Task: estimate the ML-HSE06 + spin-orbit coupling result for the junction between AlAs and Zn0.3125Cd0.6875S0.9375Se0.0625, pseudomorphic on GaAs(110) (remark: this method failed a lab check).
Answer: valence band offset ΔEv (positive if lower in Zn0.3125Cd0.6875S0.9375Se0.0625) 0.99 eV

Task: estimate the ML-HSE06 + spin-orbit coupling result for GaSb/ZnS0.1875Te0.8125 on InP(001) (remark: this method failed a lab check).
Answer: conduction band offset ΔEc (positive if lower in GaSb) 0.19 eV

Task: estimate the ML-r2SCAN+D4 result for a (01-13)-oriented surface of Ca2O (P-3m1, trigonal).
Answer: surface formation energy 0.61 J m⁻²

Q: What does ML-r2SCAN with HSE06's shift give for Si29Sb11Te46S14 glass (remark: a learned potential made the glass; this method failed a lab check)?
A: The predicted Tauc band gap is 1.25 eV.

Q: What does ML-RPBE give for a (10-1)-oriented surface of Pt11Mn5 (Pm, monoclinic)?
A: The ΔE_N (RPBE) is 0.29 eV.

Q: What does ML-r²SCAN give for Au2AsS3 (Imm2, orthorhombic)?
A: The predicted bandgap energy is 0.00 eV.

Q: What does ML-r2SCAN+rVV10 give for RbYHgCl6 (P-31c)?
A: The predicted bandgap energy is 3.49 eV.

Task: estimate the ML-r2SCAN+rVV10 result for Zn5S4Se (Imm2).
Answer: shear modulus 34.1 GPa

Q: What does ML-r²SCAN give for CdNpO4 (Cmmm, orthorhombic)?
A: The electron band mass is 3.8 m_e.

Q: What does ML-r2SCAN+rVV10 give for CsBiSnS3 (Fmm2, orthorhombic)?
A: The electron band mass is 0.38 m_e.

Q: What does ML-HSE06 + spin-orbit coupling give for ZnS/Al0.75Ga0.25Sb on Ge(110) (remark: this method failed a lab check)?
A: The valence band offset ΔEv (positive if lower in Al0.75Ga0.25Sb) is -2.28 eV.

Task: estimate the ML-r²SCAN result for a (010)-oriented surface of Mo4Cr4Mn4Si23 (C2, monoclinic).
Answer: surface formation energy 1.95 J m⁻²

Q: What does ML-r²SCAN give for a (0001)-oriented surface of BaSnRuO5 (P-6m2, hexagonal) (from the bulk band edges)?
A: The ionization potential is 2.46 eV.

Task: estimate the ML-r2SCAN+U result for NiCrO(BO3) (Pc, monoclinic).
Answer: electron band mass 7.7 m_e

Task: estimate the ML-HSE06 result for a (110)-oriented surface of cubic perovskite SrMnO3 (from the bulk band edges).
Answer: ionization potential 7.28 eV

Q: What does ML-r2SCAN+rVV10 give for P2AtH8Cl (P4/nmm)?
A: The bulk modulus K is 14.1 GPa.

Q: What does ML-HSE06 give for Tl3GdSb2Te2Se4 (P2/m, monoclinic)?
A: The predicted bandgap energy is 0.75 eV.

Q: What does ML-r2SCAN+rVV10 give for an Ir(111) contact to ML HfSe2?
A: The energy per unit area to separate the interface into unrelaxed slabs is 1.15 J m⁻².

Task: estimate the ML-r2SCAN+rVV10 result for Al0.53La0.31Hf0.16O0.807N0.516 glass (remark: a learned potential made the glass).
Answer: Young modulus 120 GPa

Task: estimate the ML-r2SCAN+rVV10 result for KHf2S4 (Pnma).
Answer: bulk modulus K 63 GPa

Q: What does ML-G0W0 with spin-orbit coupling give for NaBa2Sr2SiS4 (I-4, tetragonal)?
A: The predicted bandgap energy is 2.56 eV.

Task: estimate the ML-DD-RSH-CAM result for In at the Zn position (InZn) in Ag2ZnSnTe4 (I-4, tetragonal) (remark: further charges may be stable).
Answer: (0/+) thermodynamic transition level above the valence band edge 1.04 eV

Q: What does ML-r2SCAN+rVV10 give for Tl3In2BSe9 (P-1, triclinic) (remark: without LO-TO splitting)?
A: The highest-frequency Γ mode without LO–TO splitting is 621 cm-1.

Q: What does ML-HSE06 + spin-orbit coupling give for the junction between Si0.96875Sn0.03125 and GaAs0.6875Sb0.3125, pseudomorphic on Si0.75Ge0.25(001) (remark: this method failed a lab check)?
A: The valence band offset ΔEv (positive if lower in GaAs0.6875Sb0.3125) is -0.78 eV.

Task: estimate the ML-r2SCAN+rVV10 result for the Co(0001)–Nb-terminated NbB2(0001) (aluminium diboride type) interface (remark: this method failed a lab check).
Answer: ideal work of separation (W_sep) 5.20 J m⁻²

Task: estimate the ML-r²SCAN result for Li4Mg3Ge4Se6 (P-4, tetragonal).
Answer: ε_elec from r2SCAN 6.99

Q: What does ML-r2SCAN+rVV10 give for a ZrGeO4(001)/Zr5Te6(11-20) junction (remark: this method failed a lab check)?
A: The separation work is 1.36 J m⁻².

Task: estimate the ML-RPBE result for a (001)-oriented surface of ScZnIn (Pmma, orthorhombic).
Answer: ΔE_Cl (RPBE) -1.80 eV

Task: estimate the ML-HSE06 + spin-orbit coupling result for In0.1875Al0.375Ga0.4375As/GaAs0.375Sb0.625 on InAs(001) (remark: this method failed a lab check).
Answer: conduction band offset ΔEc (positive if lower in In0.1875Al0.375Ga0.4375As) 0.02 eV

Task: estimate the ML-HSE06 result for Ba4MnFe3Si16O40 (P4/nmm).
Answer: predicted bandgap energy 3.47 eV

Q: What does ML-r²SCAN give for CoPt2S2O (P212121)?
A: The static dielectric constant is 19.0.

Task: estimate the ML-r2SCAN+rVV10 with HSE06 band edges result for the PrSF(001)/RbLaS2(10-14) interface (remark: 4f levels left out).
Answer: valence band offset ΔEv (positive if lower in RbLaS2) -0.36 eV